Surrogate-model predictions

SiGe (F-43m), Co on interstitial sites in the 0 charge state, ordered zinc-blende; surrogate r2SCAN; migration barrier: 0.42 eV